compound	method	density [g/cm³]
a-Se67S26As4Ge3	an ML model of a learned potential	3.53
amorphous Sr53Si27V20 oxide	an ML model of a learned potential	3.92
amorphous Si83Al17 oxynitride with 37% N	an ML model of a learned potential	2.66
a-Se41Ge28Sb23Ga8	an ML model of a learned potential	5.08
a-Si0.38Al0.33La0.29OxNy (N/(N+O) = 0.34)	an ML model of a learned potential	4.14
amorphous S63Mo37 oxide	an ML model of a learned potential	3.41
amorphous As23Ga15Si24Se38	an ML model of a learned potential	4.03
amorphous As16Ge15Sb34Se35	an ML model of a learned potential	5.17
amorphous Si85Y15 oxynitride with 22% N	an ML model of a learned potential	2.88
a-La0.43Si0.29Mg0.22Ti0.06OxNy (N/(N+O) = 0.17)	an ML model of a learned potential	4.72
a-Ge49S33Si18	an ML model of a learned potential	3.44
a-La0.61Si0.39OxNy (N/(N+O) = 0.3)	an ML model of a learned potential	5.22
amorphous Ge24Ga16Si5Se55	an ML model of a learned potential	4.50
a-Si0.87La0.13OxNy (N/(N+O) = 0.16)	an ML model of a learned potential	2.95
a-SiO2-SrO-TiO2 (44 mol% SrO and 8 mol% TiO2, balance SiO2)	an ML model of a learned potential	3.48
amorphous Si66Ti31Al3 oxynitride with 31% N	an ML model of a learned potential	2.97